Predictions of a model fitted to DFT for materials that may not exist (not first-principles results)

When amorphous Sb13Se59Te28 is calculated with ML-r2SCAN+rVV10 (remark: a learned potential made the glass), the Young's modulus E is 17.2 GPa.
When Zn3BAuO3F4 in P1, triclinic is calculated with ML-DFT-r2SCAN, the effective mass of a hole (m*_h) is 3.3 mₑ.
When InYCl6 in C2 is calculated with ML-r2SCAN+U+rVV10 (remark: without LO-TO splitting), the highest Γ-point phonon frequency is 309 1/cm.
We ran ML-DFT-r2SCAN on amorphous La67Al21Si8Ti4 oxide (remark: a learned potential made the glass) and found that its formation energy E_f is -3.46 eV atom⁻¹.
When Ti3CuO in Cmcm is calculated with ML-DFT-HSE06, the predicted bandgap energy is 0.00 eV.
When LiGaCr4O8 in F-43m is calculated with ML-r2SCAN+U, the K_0 is 179 GPa.
When amorphous Ta61Al20Nb19 oxide is calculated with ML-r2SCAN+rVV10 (remark: a learned potential made the glass), the ΔE_f is -3.01 eV atom⁻¹.
When a monoclinic HfZrO4(001) [ferroelectric hafnia (100)]/NiWO4(010) stack is calculated with ML-r2SCAN+rVV10 with HSE06 band edges, the band offset VBM(HfZrO4) − VBM(NiWO4) is -0.39 eV.
When Si/Zn0.6875Cd0.3125S on InP(001) is calculated with ML-HSE06 + spin-orbit coupling (remark: this method failed a lab check), the band offset VBM(Si) − VBM(Zn0.6875Cd0.3125S) is 1.16 eV.
When Ge3Se12Br7F9 in Fmm2 is calculated with ML-MS2, the E_form is -0.89 eV atom⁻¹.
When Li3Ca2SbO6 in C2/m, monoclinic is calculated with ML-DFT-HSE06, the predicted bandgap energy is 5.28 eV.
We ran an ML model of a dielectric-dependent hybrid + spin-orbit coupling on β-Al0.75In0.5Ga0.75O3/β-Al1.5In0.25Ga0.25O3 on β-Al0.75In0.25GaO3(010) (remark: this method failed a lab check) and found that its band offset VBM(β-Al0.75In0.5Ga0.75O3) − VBM(β-Al1.5In0.25Ga0.25O3) is 0.25 eV.
When a solid solution of cadmium in cobalt at a temperature of 650 K is calculated with ML-DFT-r2SCAN, the GB segregation free energy is -0.67 eV.
When a Ba atom occupying an Ag lattice site (BaAg) in Ag2O (silver(I) oxide) in Pn-3m, cubic is calculated with ML-DFT-HSE06 (remark: further charges may be stable), the transition level ε(+/0) measured from the VBM is 1.02 eV.
When In0.6875Al0.3125As/InAs0.875Sb0.125 on InAs(110) is calculated with ML-HSE06 + spin-orbit coupling (remark: this method failed a lab check), the band offset VBM(In0.6875Al0.3125As) − VBM(InAs0.875Sb0.125) is -0.25 eV.
We ran ML-r2SCAN+rVV10 on ZnPt11Cd12S12 in P1 and found that its shear modulus is 28.0 GPa.
We ran ML-DFT-r2SCAN on a neutral O vacancy (Vac_O) in Rb2Tl2V2O7 in P-3m1, trigonal (in the oxygen-rich limit) and found that its E_f is 4.91 eV.
When a (101)-oriented surface of Th3ReC4 in Pmmm, orthorhombic is calculated with an ML model of the study of adsorption in HSE06+D4 (starting from r2SCAN's structures), the HSE06-D4 E_ad of O is -2.40 eV.
We ran ML-r2SCAN+rVV10 on Ni(111) on HfN(001) (rock salt structure) (remark: this method failed a lab check) and found that its W_sep is 3.69 J m⁻².
We ran ML-DFT-r2SCAN on Mg2NbN3 in P-3m1, trigonal and found that its E_form is -1.21 eV atom⁻¹.
We ran ML-r2SCAN, from the Fermi surface on La4Au3Zn in Pmm2 and found that its average plasma frequency ω_p is 3.28 eV.
When cubic CdSe(110) contacted by NdHg(100) is calculated with ML-r2SCAN+rVV10 with HSE06 band edges (remark: this method failed a lab check; 4f levels left out), the barrier height Φ_Bn is -0.33 eV.
When Tm and Al on each other's sites in Tm3Al2 in P42/mnm, tetragonal (charge: 0) is calculated with ML-DFT-r2SCAN, the formation energy of a close antisite pair is 2.05 eV.
When BeHgGe2P4 in I-4, tetragonal is calculated with ML-r2SCANh, the total (electronic + ionic) dielectric constant is 13.0.
When amorphous Hf0.63La0.37O1.815 is calculated with ML-r2SCAN+rVV10 (remark: a learned potential made the glass), the dens. is 8.13 g cm⁻³.
When an Al0.25In0.75As/In0.5Al0.4375Ga0.0625As0.875Sb0.125 heterostructure, (001) orientation, at the in-plane lattice constant of GaAs is calculated with ML-HSE06 + spin-orbit coupling (remark: this method failed a lab check), the band offset VBM(In0.75Al0.25As) − VBM(In0.5Al0.4375Ga0.0625As0.875Sb0.125) is -0.05 eV.
We ran ML-DFT-r2SCAN on GaCu2HF9 in Cm, monoclinic and found that its high-frequency dielectric constant is 3.64.
We ran ML-r2SCAN+rVV10 on a PtTe2 contact to 1L-GaTe and found that its unrelaxed work of adhesion is 0.24 J m⁻².
When the Ti5Sn3/α-Ga2O3(0001) interface is calculated with ML-r2SCAN with HSE06 band edges (remark: this method failed a lab check), the barrier height Φ_Bn is 0.13 eV.
When the (10-10) surface of Co3InSn2 in P6/mmm is calculated with ML-DFT-r2SCAN, the WF is 4.31 eV.
We ran ML-r2SCAN with HSE06 band edges on ZrB12 on 4H-SiC(000-1) (remark: this method failed a lab check) and found that its barrier height Φ_Bn is 1.73 eV.
We ran ML-DFT-r2SCAN on Dy2Fe2Ge2C in C2/m, monoclinic and found that its K_0 is 105 GPa.